At the ML-r²SCAN on a learned potential's paths level, silicon diffusion via vacancies in orthorhombic hafnium cobalt silicide Hf2Co5Si5 (Immm, no. 71) (path: the easiest) shows an E_mig of 1.6 eV.
At the ML-HSE06 on a learned potential's paths level, Ba migration by the interstitial mechanism in Ba2Mn2OTe2F2 (I4/mmm) (charge: 2, path: the easiest) shows an E_mig of 0.7 eV.
At the ML-r²SCAN on a learned potential's paths level, molybdenum diffusion via vacancies in tetragonal Ca3Sc4Mo9Pt4 intermetallic (I41/acd, no. 142) (path: the easiest) shows an E_mig of 1.9 eV.
According to ML-HSE06 on a learned potential's paths, sulfur diffusion via vacancies in triclinic AsSe2S (P1, no. 1) (ion charge: -2, path: the easiest) has an E_mig of 0.8 eV.
According to ML-HSE06 on a learned potential's paths, tantalum diffusion via vacancies in monoclinic YTiTaO6 (yttrium titanium tantalum oxide) (P2/m, no. 10) (ion charge: 2, path: the easiest) has an E_mig of 2.7 eV.
According to ML-r²SCAN on a learned potential's paths, lead diffusion via vacancies in tetragonal PbMgGeS4 (I-4, no. 82) (ion charge: 1, path: the easiest) has an E_mig of 1.3 eV.
According to ML-r²SCAN+U on a learned potential's paths, indium diffusion via vacancies in triclinic Mn2InSbO6 (P-1, no. 2) (ion charge: 3, path: the easiest) has an E_mig of 1.8 eV.
At the ML-r²SCAN on a learned potential's paths level, gallium diffusion via vacancies in orthorhombic SrAuGa intermetallic (Pnma, no. 62) (path: the easiest) shows an E_mig of 1.4 eV.
According to ML-r²SCAN on a learned potential's paths, Be_i migration in cubic beryllium zinc selenide BeZn7Se8 (F-43m, no. 216) (ion charge: 2, path: the easiest) has an E_mig of 0.9 eV.
According to ML-HSE06 on a learned potential's paths, erbium diffusion via vacancies in monoclinic erbium molybdenum oxide Er5Mo2O12 (C2, no. 5) (ion charge: 1, path: the easiest) has an E_mig of 3.0 eV.
According to ML-r²SCAN on a learned potential's paths, oxygen diffusion via vacancies in hexagonal magnesium tantalum oxide MgTa4O11 (P6322, no. 182) (ion charge: -2, path: the easiest) has an E_mig of 0.6 eV.
At the ML-r²SCAN+rVV10 on a learned potential's paths level, scandium diffusion via vacancies in orthorhombic Sc3P2Te (Immm, no. 71) (path: the easiest) shows an E_mig of 2.1 eV.
At the ML-HSE06 on a learned potential's paths level, oxygen diffusion via vacancies in monoclinic scandium gallium oxide Sc7GaO12 (C2/c, no. 15) (ion charge: -2, path: the easiest) shows an E_mig of 1.0 eV.
At the ML-r²SCAN on a learned potential's paths level, Te migration by the interstitial mechanism in TiTe (P-6m2) (path: the easiest) shows an E_mig of 0.7 eV.
According to ML-r²SCAN on a learned potential's paths, strontium diffusion via vacancies in monoclinic strontium iridium oxide SrIrO4 (C2/c, no. 15) (ion charge: 2, path: the easiest) has an E_mig of 0.9 eV.
According to ML-r²SCAN on a learned potential's paths, Cu_i migration in monoclinic Zr2CuSbAsO5 (C2, no. 5) (ion charge: 1, path: the easiest) has an E_mig of 0.4 eV.
At the ML-HSE06 on a learned potential's paths level, selenium diffusion via vacancies in tetragonal calcium gallium selenide Ca3Ga2Se6 (I4/mmm, no. 139) (ion charge: -2, path: the easiest) shows an E_mig of 0.6 eV.
At the ML-r²SCAN on a learned potential's paths level, H_i migration in triclinic C14H20N2O10 (P-1, no. 2) (ion charge: 2, path: the easiest) shows an E_mig of 0.5 eV.
At the ML-r²SCAN on a learned potential's paths level, sulfur diffusion via vacancies in monoclinic Dy5SiS5 (Cm, no. 8) (path: the easiest) shows an E_mig of 2.5 eV.
According to ML-r²SCAN on a learned potential's paths, Pd migration by the vacancy mechanism in LaPd2Bi (P63/mmc) (path: the easiest) has an E_mig of 0.7 eV.
At the ML-r²SCAN on a learned potential's paths level, arsenic diffusion via vacancies in monoclinic RbAsP2O7 (C2, no. 5) (ion charge: 3, path: the easiest) shows an E_mig of 1.4 eV.
According to ML-HSE06 on a learned potential's paths, boron diffusion via vacancies in cubic GaB3As4 (P-43m, no. 215) (ion charge: 3, path: the easiest) has an E_mig of 3.0 eV.
According to ML-r²SCAN+rVV10 on a learned potential's paths, Mn migration by the vacancy mechanism in BaNd2MnS5 (I4/mcm) (charge: 2, path: the easiest) has an E_mig of 1.4 eV.
According to ML-r²SCAN on a learned potential's paths, Bi migration by the vacancy mechanism in Ti3Bi12Zn (P4/mmm) (path: the easiest) has an E_mig of 0.4 eV.